ML-r2SCAN predicts that a neutral Al vacancy in Zr12InAl3 (space group P4/mmm) (Al-rich) has a defect formation energy of 3.6 eV.
ML-r2SCAN+rVV10 gives neutral V_Sc in Mg3O9Sc4 (space group R3) (Sc-rich) a defect formation energy of 13.4 eV.
ML-r2SCAN predicts that neutral V_Cr in BaCr3O10 (space group P21/c) (Cr-rich) has a defect formation energy of 8.8 eV.
ML-r2SCAN predicts that neutral V_Pt in GaPt (space group Pnma) (Pt-rich) has a defect formation energy of 1.6 eV.
ML-r2SCAN predicts that neutral Vac_O in Bi2CdO9V2 (space group I4/mmm) (O-rich) has a defect formation energy of 3.7 eV.
ML-r2SCAN gives a neutral Sn vacancy in SrSnO3 (space group I4/m) (Sn-rich) a defect formation energy of 9.7 eV.
ML-r2SCAN gives neutral V_As in AsO3Y (space group P41212) (As-rich) a defect formation energy of 4.8 eV.
ML-r2SCAN gives neutral V_C in C8InZr7 (space group Pmmm) (C-rich) a defect formation energy of -0.1 eV.
ML-r2SCAN gives a neutral Zn vacancy in Zr6Pd5Zn (space group P-1) (Zn-rich) a defect formation energy of 1.8 eV.
ML-r2SCAN predicts that neutral V_Li in LiNbO3 (space group P-1) (Li-rich) has a defect formation energy of 5.8 eV.
ML-r2SCAN predicts that neutral V_O in As6O21Ta2Zn (space group P21/c) (O-rich) has a defect formation energy of 1.9 eV.
ML-r2SCAN predicts that a neutral S vacancy in Be2SeS (space group Pna21) (S-rich) has a defect formation energy of 5.3 eV.
ML-r2SCAN gives neutral V_Ru in quadruple perovskite Cu3O12Ru4Sr (Ru-rich) a defect formation energy of 2.0 eV.
ML-r2SCAN gives neutral V_Pb in F3Pb3Se (space group R-3) (Pb-rich) a defect formation energy of 1.0 eV.
ML-r2SCAN gives neutral V_Ir in CrIr2Mg (space group Fm-3m) (Ir-rich) a defect formation energy of 1.3 eV.
ML-r2SCAN gives neutral V_W in GaNb14W (space group P4/mmm) (W-rich) a defect formation energy of 2.8 eV.
ML-r2SCAN+U predicts that neutral V_O in double perovskite NiO6RuY2 (O-rich) has a defect formation energy of 4.6 eV.
ML-r2SCAN+rVV10 gives neutral V_Se in CdSe4Tb5 (space group I4/m) (Se-rich) a defect formation energy of 4.9 eV.
ML-r2SCAN+rVV10 predicts that neutral V_N in C13H16N2O9 (space group P21) (N-rich) has a defect formation energy of 2.1 eV.
ML-r2SCAN gives a neutral P vacancy in HfFe4P2 (space group P42/mnm) (P-rich) a defect formation energy of 3.1 eV.
ML-r2SCAN predicts that a neutral N vacancy in Hf3CdCuNi3N2 (space group Pm-3m) (N-rich) has a defect formation energy of 3.3 eV.
ML-r2SCAN gives a neutral Zr vacancy in SrZr (space group Pnma) (Zr-rich) a defect formation energy of 1.4 eV.
ML-r2SCAN predicts that neutral V_O in OTi6Tl2 (space group I4/mmm) (O-rich) has a defect formation energy of 6.0 eV.
ML-r2SCAN gives neutral V_Cr in CrNa2O4 (space group Pnma) (Cr-rich) a defect formation energy of 10.8 eV.
ML-r2SCAN gives neutral V_Nb in NbP (space group I41md) (Nb-rich) a defect formation energy of 4.7 eV.
ML-r2SCAN predicts that neutral V_Ca in BiCa2Rh2 (space group C2/c) (Ca-rich) has a defect formation energy of 2.7 eV.
ML-r2SCAN+rVV10 gives neutral V_S in CdGaSSb (space group R3m) (S-rich) a defect formation energy of 3.2 eV.
ML-r2SCAN gives neutral V_Mg in GaIr3Mg4Y2 (space group P-4m2) (Mg-rich) a defect formation energy of 1.4 eV.
ML-r2SCAN predicts that neutral V_Ni in Co2NiZn3 (space group P-3m1) (Ni-rich) has a defect formation energy of 0.9 eV.
ML-r2SCAN predicts that neutral V_Mo in MoPd2 (space group Immm) (Mo-rich) has a defect formation energy of 2.1 eV.
ML-r2SCAN predicts that neutral V_Ta in Ni3Ta (space group Pm-3m) (Ta-rich) has a defect formation energy of 0.5 eV.
ML-r2SCAN gives neutral V_Pa in PaScSe4 (space group C2/m) (Pa-rich) a defect formation energy of 7.8 eV.